Estimates for ideal, clean interfaces

Within ML-r2SCAN+rVV10, TiSi2(001) [Cmcm] grown on orthorhombic TlI(111) (remark: this method failed a lab check: work of separation) is found to have a work of separation of 0.52 J m-2.
Within ML-r2SCAN+rVV10, tetragonal HfH2(101) grown on tetragonal BaS3(100) (remark: this method failed a lab check: work of separation) is found to have a work of separation of 1.99 J m-2.
P4/mmm FePt(001) on Fm-3m InTe(111) was studied in ML-r2SCAN+rVV10, where its work of separation equals 2.38 J m-2.
Within ML-r2SCAN+rVV10, cubic Laves phase NdPt2(111) grown on tetragonal TiH2(101) is found to have a work of separation of 2.48 J m-2.
Within ML-r2SCAN+rVV10, fluorite-type NiSi2(110) grown on monoclinic MoO2(010) is found to have a work of separation of 1.65 J m-2.
Within ML-r2SCAN+rVV10, tetragonal TaO2(100) grown on trigonal GeO2(10-10) (remark: this method failed a lab check: work of separation) is found to have a work of separation of 2.73 J m-2.
cubic TiN(100) grown on orthorhombic LaOS(201) was studied in ML-r2SCAN+rVV10 (remark: this method failed a lab check: work of separation), where its work of separation equals 1.03 J m-2.
Within ML-r2SCAN+rVV10, I4/m Nb21S8(100) on Fm-3m CaO(100) (remark: this method failed a lab check: work of separation) is found to have a work of separation of 1.35 J m-2.